These notes report only estimates from a machine-learned model of what the named methods would give, not calculations or measurements. Some random noise has been added.

The ML-estimated HSE06 data give the binding energy (cost of moving the two defects far apart, all species neutral) for the first-neighbour pair formed by Al occupying one Ge site and a single S atom replacing Ge in SiGe as 1.24 eV.
For Te at a site normally held by Si at the interface of HfRh on Si(111) (remark: an idealized interface), ML-estimated r2SCAN gives the interfacial segregation energy as -1.5 eV.
The ML-estimated HSE06 data give the binding energy (cost of moving the two defects far apart, all species neutral) for germanium containing the Fe_Ge substitutional defect and a substitutional Ag atom as nearest neighbours as 0.0 eV.
With exchange and correlation described by ML-estimated r2SCAN, the segregation energy (dopant energy at the best interface site minus that inside the semiconductor) for the Y3Ge5/Si(111) interface with interstitial Nb (remark: an idealized interface) is -0.60 eV.
As for an extra Ag atom on the monolayer adjacent to an added Al atom on top of the layer in monolayer MoS2 (remark: all defects neutral), the pairwise binding energy with ML-estimated HSE06 comes out at 1.4 eV.
